Values estimated by a neural network for real and hypothetical materials (not calculations).

According to ML-HSE, MgBeO<sub>2</sub> [Cmc2<sub>1</sub>] has an ε<sub>∞</sub> of 2.81. At the ML-r²SCAN with HSE06 band edges level, interstitial Al in SbAlAs2 [P-4m2] (in the growth that favours it most) (remark: further charges may be stable) shows a defect formation enthalpy with the Fermi energy at midgap of 2.61 eV. According to ML-HSE06 with spin-orbit coupling where it matters, over all directions, K<sub>2</sub>Hg<sub>2</sub>O<sub>3</sub> [P2<sub>1</sub>/c] has an electron effective mass of 0.73 m_e. According to ML-r²SCAN, the Dy<sub>2</sub>Si<sub>7</sub>C<sub>5</sub>N<sub>4</sub>F<sub>2</sub>(100) surface [Cmc2<sub>1</sub>] (remark: 4f levels left out) has an ionisation energy of 5.84 eV. At the ML-r²SCAN+rVV10 level, a-Hf<sub>0.34</sub>Zr<sub>0.28</sub>Al<sub>0.28</sub>Sc<sub>0.1</sub>O<sub>x</sub> (remark: a learned potential made the glass) shows a ΔE<sub>f</sub> of -3.59 eV/atom. At the ML-r²SCAN+rVV10 level, the Sr<sub>2</sub>In<sub>2</sub>O<sub>5</sub>(100)/KLuS<sub>2</sub>(10-14) interface (remark: this method failed a lab check) shows a separation work of 1.48 J/m². According to ML-r²SCAN, ZnBe<sub>2</sub>N<sub>2</sub> [R-3m] (remark: without LO-TO splitting) has a highest Γ-point phonon frequency of 913 cm-1. At the ML-r²SCAN+rVV10 with HSE06 band edges level, the TcP<sub>3</sub>(100)/SiC(110) (F-43m) interface shows a valence band offset (TcP<sub>3</sub> relative to SiC) of 1.07 eV. According to ML-r²SCAN+rVV10 with HSE06 band edges, F-43m ZnS(110) on Fm-3m SnTe(100) has a valence band offset (ZnS relative to SnTe) of -2.09 eV. At the ML-r²SCAN level, PbAl<sub>2</sub>ThO<sub>6</sub> [Cmcm] shows an optical dielectric constant calculated with r2SCAN of 4.09. At the ML-r²SCAN and HSE06 level, K<sub>3</sub>Y(CO<sub>3</sub>)<sub>3</sub> [Ama2] shows a low-frequency dielectric constant of 7.0. According to ML-r²SCAN with HSE06's shift, a-Si-Zr-O-N (cation ratio Si:Zr = 96:4, N/(N+O) = 0.59) (remark: a learned potential made the glass; this method failed a lab check) has an estimated optical band gap E<sub>g</sub> from the Tauc plot of 4.01 eV. At the ML-HSE level, perovskite DyGaO<sub>3</sub> (remark: 4f levels left out) shows an estimated bandgap energy of 5.92 eV. At the ML-r²SCAN+rVV10 level, a-Ta<sub>0.72</sub>Al<sub>0.21</sub>Y<sub>0.07</sub>O<sub>x</sub> (remark: a learned potential made the glass) shows a Young's modulus of elasticity of 96 GPa. At the ML-r²SCAN with HSE06 band edges level, InGaAs<sub>2</sub>(110) covered by TiAl<sub>3</sub> (remark: this method failed a lab check) shows a Schottky barrier height for electrons of -0.17 eV. According to ML-r²SCAN+rVV10, GaAlP2 [I-42d] (temperature: 300) has an isotropic average of the lattice thermal conductivity tensor at 300 K without isotopic disorder (phonon Boltzmann equation, r2SCAN meta-GGA) of 50 W/mK. According to ML-r²SCAN+U, Nd<sub>6</sub>Te<sub>3</sub>Mo<sub>2</sub>Pd<sub>3</sub>O<sub>23</sub> [P-1] (evaluated at temperature T = 300 K) has a phonon thermal conductivity of the isotopically pure crystal of 3.02 W/mK. At the ML-r²SCAN+rVV10 level, BaSb<sub>2</sub>P [I4<sub>1</sub>/amd] shows a bulk elastic modulus of 40.2 GPa. According to ML-r²SCAN, Sc<sub>4</sub>Cu<sub>3</sub>Zn<sub>16</sub> [P4/mmm] has a rigidity modulus of 41.9 GPa. At the ML-r²SCAN+rVV10 level, C<sub>10</sub>H<sub>6</sub>ClAsO [P2<sub>1</sub>/c] shows an electron effective mass of 4.9 m_e. According to ML-r²SCAN+rVV10, P42/mbc PdSe(001) on F-43m InP(100), fit 2 (remark: this method failed a lab check) has a separation work of 1.55 J/m². According to ML-r²SCAN+U, CsRb<sub>2</sub>MoO<sub>5</sub> [I4/mcm] has a rigidity modulus of 12.2 GPa. At the ML-r²SCAN level, Si(100) covered by Sc<sub>5</sub>Si<sub>3</sub>, with Te segregated at the interface shows an interface energy E<sub>int</sub> of 0.67 J/m². At the ML-HSE06 + SOC level, the In<sub>0.4375</sub>Al<sub>0.375</sub>Ga<sub>0.1875</sub>As<sub>0.875</sub>Sb<sub>0.125</sub>/GaSb heterojunction, strained to InP<sub>0.75</sub>Sb<sub>0.25</sub> (001) (remark: this method failed a lab check) shows a conduction band offset (GaSb relative to In<sub>0.4375</sub>Al<sub>0.375</sub>Ga<sub>0.1875</sub>As<sub>0.875</sub>Sb<sub>0.125</sub>) of 0.49 eV.